Surrogate-model predictions

[surrogate DFT-HSE06] monoclinic HfO₂ (#14), Mn-C pair (Mnᵢ–C_Hf): association energy ((C_Hf-Mnᵢ)⁺³ from C_Hf⁰ + Mnᵢ⁺³, positive means attraction) = 2.52 eV